Output of a DFT surrogate for materials that may not exist.

HfSi2P4 (R3m)
functional: ML-r²SCAN+rVV10
predicted energy band gap: 0.00 eV

U2VGa2Po9Rh (P1)
functional: ML-r²SCAN+rVV10
predicted energy band gap: 0.00 eV